# Output of a DFT surrogate for real and hypothetical materials

* gadolinium tritelluride (space group Cmcm, orthorhombic): ML-optB88-vdW estimated band gap 0.00 eV
* Ti$_{4}$MnN$_{2}$ (space group Cmcm, orthorhombic): ML-DFT (r2SCAN) plasma frequency 2.62 eV
* Na$_{2}$MnThS$_{4}$ (space group C2, monoclinic): ML-hybrid DFT (HSE06) estimated band gap 2.81 eV
* Na$_{8}$Li$_{2}$CaB$_{2}$S$_{2}$O$_{16}$ (space group Pnnm, orthorhombic), for T = 300 K: ML-DFT (r2SCAN) isotopically pure lattice thermal conductivity 1.43 W/(m K)
* Co(0001)/β-silicon nitride-type Si$_{3}$N$_{4}$(0001) interface: ML-r²SCAN+rVV10 with HSE06 band edges electron barrier 3.81 eV
* Zr10TiGaNi12 (space group I4mm): ML-DFT (r2SCAN) plasma frequency 2.93 eV
* hexagonal Nb$_{2}$AlC(0001) on top of chalcopyrite CuAlTe$_{2}$(103), fit 4: ML-r²SCAN+rVV10 with HSE06 band edges (remark: this method failed a lab check) electron barrier 1.41 eV
* Cs$_{2}$HgCl$_{2}$F$_{2}$ (space group I4/mmm, tetragonal): ML-r²SCAN+rVV10 hole mass 2.40 m_e
* Ta-Zr-N glass (23 at.% Zr and 16 at.% N, balance Ta): ML-DFT (r2SCAN) (remark: a learned potential made the glass) density 12.75 g/cm³
* (11$\bar{2}$0) Sr$_{4}$Ca$_{7}$Al$_{2}$Ge$_{10}$ surface (space group R$\bar{3}$m, rhombohedral): ML-DFT (r2SCAN) work function 2.85 eV
* (0001) Zr(ReO$_{3}$)$_{2}$ surface (space group R$\bar{3}$, rhombohedral): ML-r²SCAN+rVV10 ionization potential 5.63 eV
* PtAlSn (space group F$\bar{4}$3m, cubic): ML-DFT (r2SCAN) resistivity at 300 K 7.6 μΩ cm
* Zn$_{4}$ZrN$_{4}$ (space group P$\bar{4}$3m, cubic): ML-r²SCAN, averaged at 300 K, over all directions mean hole mass 1.26 mₑ
* (110) NdPdCd$_{2}$ surface (space group Cmcm, orthorhombic): ML-DFT (r2SCAN) work function 3.24 eV
* ordered Sc$_{0.75}$Al$_{0.25}$N (space group Cm, monoclinic), Si substitutional on Sc (Si$_{Sc}$): ML-hybrid DFT (HSE06) (remark: further charges may be stable) transition level above valence band (+1/0) 3.29 eV
* Gd$_{2}$OsO$_{5}$ (space group P2$_{1}$, monoclinic): ML-DFT (r2SCAN) estimated band gap 0.43 eV